Machine-learning estimates, not calculations

cubic Co2MnGa(100)/γ-Bi2MoO6(110) interface / ML-estimated r2SCAN+rVV10 (remark: this method failed a lab check: work of separation) / work of separation: 1.91 J/m2
cubic LaPt2(110)/hexagonal Hf5Ge3(10-10) interface / ML-estimated r2SCAN+rVV10 / work of separation: 4.08 J/m2
pyrite-type PdAs2(100)/tetragonal LaOBr(001) interface / ML-estimated r2SCAN+rVV10 (remark: this method failed a lab check: work of separation) / work of separation: 0.46 J/m2
FeB-type ZrGe(110)/cubic CdTe(110) interface / ML-estimated r2SCAN+rVV10 (remark: this method failed a lab check: work of separation) / work of separation: 1.02 J/m2
Fm-3m VN(100) on Cmcm YGe3(001) / ML-estimated r2SCAN+rVV10 / work of separation: 1.45 J/m2
cubic ScPdSb(110)/double perovskite Ca3WO6(010) interface / ML-estimated r2SCAN+rVV10 / work of separation: 1.61 J/m2
P21212 Pd7Se4(100) on I4/mmm NbGa3(001) / ML-estimated r2SCAN+rVV10 / work of separation: 2.57 J/m2
P63/mmc Mo2GaC(0001) on P6/mmm ThIr5(0001) / ML-estimated r2SCAN+rVV10 / work of separation: 6.24 J/m2
cubic LaSn3(110)/fcc Cu(100) interface / ML-estimated r2SCAN+rVV10 / work of separation: 2.01 J/m2
tetragonal TaO2(110)/tetragonal Mo2B(101) interface / ML-estimated r2SCAN+rVV10 / work of separation: 2.66 J/m2
monoclinic HfSe3(001)/monoclinic Lu2WO6(001) interface / ML-estimated r2SCAN+rVV10 / work of separation: 0.51 J/m2
Fm-3m Th(110) on Imm2 Cu2SnTe3(010) / ML-estimated r2SCAN+rVV10 / work of separation: 2.57 J/m2
R-3m Al4C3(0001) on F-43m BAs(111)B / ML-estimated r2SCAN+rVV10 / work of separation: 1.9 J/m2
MoSi2-type TaNi2(001)/cubic TbHg(110) interface / ML-estimated r2SCAN+rVV10 / work of separation: 3.26 J/m2
Re(0001)–LaGaO3(120) (orthorhombic perovskite type) interface / ML-estimated r2SCAN+rVV10 (remark: this method failed a lab check: a work of adhesion's change between two substrates) / work of separation: 1.66 J/m2
rhombohedral Ca2PI(10-14)/cuprite Cu2O(110) interface / ML-estimated r2SCAN+rVV10 / work of separation: 1.62 J/m2